Neural-network predictions:

We ran ML-r²SCAN on In2Y2Sr (space group F-43m, no. 216) and found that its ε2 at 5 eV excluding the intraband (Drude) term is 5.58. We ran ML-r²SCAN on In7Cu5Zn (space group Imm2, no. 44) and found that its ε2 at 5 eV excluding the intraband (Drude) term is 3.38. When RhScGe2 (space group Cmcm, no. 63) is calculated with ML-r²SCAN, the ε2 at 5 eV excluding the intraband (Drude) term is 10.6. When AlAg5Mn6 (space group C2/m, no. 12) is calculated with ML-r²SCAN, the ε2 at 5 eV excluding the intraband (Drude) term is 5.68. We ran ML-r²SCAN on CuSrCaGe3 (space group Imm2, no. 44) and found that its ε2 at 5 eV excluding the intraband (Drude) term is 7.14. We ran ML-r²SCAN on Pd4TiMg3 (space group P4/mmm, no. 123) and found that its ε2 at 5 eV excluding the intraband (Drude) term is 5.81. We ran ML-r2SCAN+rVV10 on GaTl2K3Sb3 (space group Pnma, no. 62) and found that its ε2 at 5 eV excluding the intraband (Drude) term is 6.03. We ran ML-r2SCAN+rVV10 on BaBi3Te4Ir4 (space group R-3m, no. 166) and found that its ε2 at 5 eV excluding the intraband (Drude) term is 9.6. When Sm25Mg3Zn20Cu2 (space group P3m1) is calculated with ML-r²SCAN, the ε2 at 5 eV excluding the intraband (Drude) term is 5.86. We ran ML-r²SCAN on Ta3Nb2Ru (space group C2/m) and found that its ε2 at 5 eV excluding the intraband (Drude) term is 16.1. When AuMo2La (space group P4/mmm, no. 123) is calculated with ML-r²SCAN, the ε2 at 5 eV excluding the intraband (Drude) term is 9.1. We ran ML-r²SCAN on Y2N2Au (space group P4/mbm, no. 127) and found that its ε2 at 5 eV excluding the intraband (Drude) term is 6.02.